Estimated by a model fitted to DFT

Within surrogate HSE06, vacancy-mediated N_Si (V_Si partner) in the -3 charge state in SiC (4H) is found to have a migration energy of 5.83 eV.